Estimated by a model fitted to DFT

When SrCl₂(110) covered by MgTe₂(100) is calculated with ML-estimated r2SCAN+rVV10, the work of separation is 0.25 J/m².
When HgI₂(001) covered by MgSe(100) is calculated with ML-estimated r2SCAN+rVV10, the work of separation is 0.2 J/m².
When BaTiF₆(112̄0) covered by FeNi₃(100) is calculated with ML-estimated r2SCAN+rVV10 (remark: this method failed a lab check: work of separation), the work of separation is 0.66 J/m².
When InF₃(011̄2) covered by CaSnF₆(011̄2) is calculated with ML-estimated r2SCAN+rVV10, the work of separation is 1.4 J/m².
When RuAs₂(010) covered by BiInO₃(010) is calculated with ML-estimated r2SCAN+rVV10, the work of separation is 1.05 J/m².
When P6/mmm YSi2(11-20) on R-3m SrCN2(01-12) is calculated with ML-estimated r2SCAN+rVV10 (remark: this method failed a lab check: work of separation), the work of separation is 0.87 J/m².
When HfIr₃(110) covered by PaIr₃(100) is calculated with ML-estimated r2SCAN+rVV10, the work of separation is 5.39 J/m².
When Cmcm TiSi2(001) on P4/mmm NbIr(110) is calculated with ML-estimated r2SCAN+rVV10, the work of separation is 4.25 J/m².